Estimated by a model fitted to DFT

surrogate HSE06 gives the first-neighbour pair formed by the N_i defect and Lu on the Hf sublattice in monoclinic HfO2 (remark: shallow levels aren't counted) a location of ε(-1/-2) above the valence band edge of 2.87 eV.
surrogate HSE06 gives the Ge_Ga-Ga_i complex in wurtzite GaN (remark: shallow levels aren't counted) an energy of the +2/0 transition above the valence band top of 2.9 eV.
estimated HSE06 predicts that the P-on-Si substitution next to the Ge-on-Si substitution in α-quartz SiO2 (remark: shallow levels aren't counted) has a +1/-1 level relative to the VBM of 5.52 eV.
ML-estimated HSE06 predicts that a Ba atom occupying a C site paired with substitutional Sn on the Si sublattice in 3C-SiC [F-43m] (remark: shallow levels aren't counted) has an energy of the +1/0 transition above the valence band top of 1.01 eV.
ML-estimated HSE06 gives the nearest-neighbour configuration of the H_i defect and one Fe atom in an interstitial position in β-Si3N4 (remark: shallow levels aren't counted) a ε(+1/0) above the valence band maximum of 2.55 eV.
ML-predicted HSE06 gives a complex of substitutional Ba on the Zr sublattice and S on the O site in monoclinic ZrO2 [P21/c] (remark: shallow levels aren't counted) a position of the +4/+2 level above the VBM of 1.66 eV.
ML-estimated HSE06 predicts that the 1NN complex of the Mo-on-Ga substitution with N on the O sublattice in β-Ga2O3 (remark: shallow levels aren't counted) has a ε(+1/0) − E_V of 2.61 eV.